Machine-learning estimates, not calculations

Pm-3m ScRh3(100) on Pm-3m Cu3Au(111) by surrogate r2SCAN+rVV10 -> work of separation (WoS) 3.54 J/m²